These calculated values have been blurred a little, so none is exact.

Result for a Be-for-Ga substitution adjacent to an O-for-N substitution in GaN, approximate HSE06 level, binding energy (neutral pair from neutral constituents, positive = bound): about 4.0 eV.
Property: binding energy (neutral pair from neutral constituents, positive = bound); system: a Hf-for-Al substitution adjacent to the H interstitial in theta-Al2O3; approximate HSE06 value: 3.58 eV.
For the binding energy (neutral pair from neutral constituents, positive = bound) of a N-for-O substitution adjacent to an O-site vacancy in monoclinic ZrO2, approximate HSE06 yields about 2.41 eV.
In the case of a F-for-O substitution adjacent to a La-for-Hf substitution in monoclinic HfO2 (No. 14), the binding energy (neutral pair from neutral constituents, positive = bound) from approximate HSE06 is 4.95 eV.
